Estimates for ideal, clean interfaces

* VP(10-10)/RuSb2(101) stack: ML-estimated r²SCAN+rVV10 (remark: this method failed a lab check: work of separation) work of separation 1.82 J/m²
* PbBrF(001)/Cu2CdGeSe4(001) stack: ML-estimated r²SCAN+rVV10 work of separation 0.35 J/m²
* R-3m Ti5Al2C3(0001) on Pnma Ba3GeO(010): ML-estimated r²SCAN+rVV10 (remark: this method failed a lab check: work of separation) work of separation 1.49 J/m²
* MoC(10−10)–Ni(111) interface: ML-estimated r²SCAN+rVV10 (remark: this method has passed no lab check, and failed one on pairs that react) work of separation 4.78 J/m²
* TiSi2(021) [Cmcm]/Sr3As4(010) stack: ML-estimated r²SCAN+rVV10 (remark: this method failed a lab check: work of separation) work of separation 1.13 J/m²
* Fm-3m YH2(111) on P6/mmm NdGa2(0001): ML-estimated r²SCAN+rVV10 work of separation 1.64 J/m²
* P63/mmc Ti3SiC2(0001) on P63/mmc Ru(0001): ML-estimated r²SCAN+rVV10 work of separation 5.28 J/m²
* CdAs2(110)/CsCuO(110) stack: ML-estimated r²SCAN+rVV10 work of separation 0.84 J/m²
* P21/m ZrTe3(001) on Cmcm CsCuO(010): ML-estimated r²SCAN+rVV10 (remark: this method failed a lab check: work of separation) work of separation 0.4 J/m²
* Sr3BiN(100)/CdCN2(01-12) stack: ML-estimated r²SCAN+rVV10 work of separation 0.99 J/m²
* TaO2(110)/Fe(110) stack: ML-estimated r²SCAN+rVV10 work of separation 2.35 J/m²
* Y5Ge3(0001)/cubic CuI(111)A stack: ML-estimated r²SCAN+rVV10 (remark: this method failed a lab check: work of separation) work of separation 1.83 J/m²